Q: What does ML-r2SCAN+U give for NpO2Se (P-1, no. 2)?
A: The Drude plasma energy ħΩ_p is 1.9 eV.

Q: What does ML-r2SCAN give for AgPt2 (Fd-3m, no. 227)?
A: The Drude plasma energy ħΩ_p is 5.9 eV.